Machine-learning estimates, not calculations

Within ML-r²SCAN+rVV10, the Nb₅Se₄(100)/NbC(100) interface is found to have a W_sep of 0.62 J/m2.
Within ML-r²SCAN+rVV10, the MgH₂(100)/ThSe₂(101) interface is found to have a W_sep of 0.74 J/m2.
Ibam SiS2(100) on R-3 ZnPdF6(01-12) was studied in ML-r²SCAN+rVV10, where its W_sep equals 0.2 J/m2.
the CsPbF₃(110)/LiCoO₂(0001) interface was studied in ML-r²SCAN+rVV10, where its W_sep equals 0.49 J/m2.